About these data: all values are estimated by a machine-learned model of the named method and are neither calculated nor measured. Some random noise has been added.

The estimated hybrid DFT (HSE06) complex binding energy for neutral pair from neutral constituents (positive if bound) for a complex of a Cr-on-Ge substitution and a Sn-on-Ge substitution in zinc-blende Si<sub>0.5</sub>Ge<sub>0.5</sub> (F-43m, an ordered alloy) is 0.2 eV.
Estimated hybrid DFT (HSE06) | a single aluminum adatom next to a single boron adatom in 1L-WS₂ | binding energy (energy released when two neutral defects form a neutral pair) | 1.24 eV
In the estimated hybrid DFT (HSE06) description of a vacancy of Te next to Ge on Cd's site in zinc-blende CdTe (F-43m), the binding energy Eb for neutral defects (> 0 is attractive) is 1.1 eV.
Next is the S_i defect bound to a vacancy decorated with one Te on adjacent substitutional sites in Ge, where estimated hybrid DFT (HSE06) puts the trap binding energy (last interstitial only, all species neutral, positive if trapped) at 3.02 eV.
